Machine-learning estimates for known or invented materials (not calculations)

Q: What does ML-r2SCAN give for Ti3WN6 (R-3m)?
A: The modulus of rigidity (G) is 111 GPa.

Q: What does ML-r2SCAN give for monoclinic Sc₂MgSb₃ (C2/c)?
A: The modulus of rigidity (G) is 27.8 GPa.